ML estimates for materials that may not exist (not calculations).

Mn5O14Si4 (P-1)
functional: ML-r²SCAN+U
bulk modulus K: 96 GPa

Cs2Se4SiTl2 (C2/c)
functional: ML-DFT-HSE06
estimated bandgap: 2.49 eV

Bi12In19O48Re (C2)
functional: ML-DFT-r2SCAN
modulus of rigidity: 45.4 GPa

Ni2P4Sr (Fddd)
functional: ML-DFT-r2SCAN
modulus of rigidity: 55 GPa

Ta2ZnGa3 (P63/mmc), (11-20) surface
functional: ML-DFT-r2SCAN
E_vac − EF: 4.45 eV

Ba3LiO20Si6Y3 (Ama2)
functional: ML-DFT-r2SCAN
hole effective mass mp*: 12.7 m_0

amorphous SiO2/HfO2 interface modified by an oxide layer of 75 at.% Sr and 25 at.% Tc on a cation basis
functional: ML-DFT-r2SCAN
remark: a learned potential made the glass; this method failed a lab check; the HfO2 is largely crystalline
change in threshold voltage: -0.868 V

NbIr on an amorphous Al2O3 substrate, interfacial oxygen 4.5 nm⁻²
functional: ML-DFT-r2SCAN
remark: a learned potential made the glass; this method failed a lab check
metal gate effective work function: 4.64 eV

cubic RbAu(110)/trigonal CaMg2N2(0001) heterojunction
functional: ML-r²SCAN+rVV10 with HSE06 band edges
VBO (RbAu − CaMg2N2): 0.27 eV

Y2MgZnO6 (C2/m), (001) surface, from the bulk band edges
functional: ML-DFT-HSE06
ionisation energy: 6.10 eV

Cs3S3Sn (P21/c)
functional: ML-r²SCAN+rVV10
isotopically pure average lattice thermal conductivity at room temperature (r2SCAN, BTE): 0.293 W/(m·K)

In3Ga8Pd (R3m)
functional: ML-DFT-r2SCAN
estimated bandgap: 0.00 eV